Values estimated by a neural network for real and hypothetical materials (not simulated directly)

HfGeSe3 in R-3
functional: ML-HSE06 hybrid DFT
high-frequency dielectric constant: 9.9

Ca₂Ta₆Co₅As₂O₂₂ in P2₁/m
functional: ML-r2SCAN+U and HSE06
high-frequency dielectric constant: 4.86

ordered Ba₀.₅Sr₀.₅ZnOSe in P3m1
functional: ML-HSE06 hybrid DFT
high-frequency dielectric constant: 4.59

iron rhenium oxide Fe₄ReO₈ in C2/m
functional: ML-HSE06 hybrid DFT
high-frequency dielectric constant: 5.85

LiTaMoO6 in Pbcn
functional: ML-r2SCANh
high-frequency dielectric constant: 4.49

HgAu₄Ge₂S₇ in Cc
functional: ML-r2SCAN meta-GGA
high-frequency dielectric constant: 7.24

Zn₄(P₂S₆)₃ in C2/m
functional: ML-r2SCAN meta-GGA
r2SCAN-calculated ε_inf: 4.79

ZnAlSbSe in Pca2₁
functional: ML-r2SCAN meta-GGA
r2SCAN-calculated ε_inf: 8.2